Machine-learning estimates for materials that may not exist (not calculations)

[ML-r2SCAN meta-GGA] amorphous Hf42Te35La23 oxide (remark: a learned potential made the glass): dielectric constant κ (static) = 18.2
[ML-r2SCAN meta-GGA] amorphous Si91Co9 oxynitride with 77% N (remark: a learned potential made the glass): dielectric constant κ (static) = 8.2
[ML-r2SCAN meta-GGA] a-Al0.66Zr0.15Si0.13Hf0.06O1.67 (remark: a learned potential made the glass): dielectric constant κ (static) = 10.4
[ML-r2SCAN meta-GGA] amorphous Sn53In40Y7 oxide (remark: a learned potential made the glass): dielectric constant κ (static) = 15.5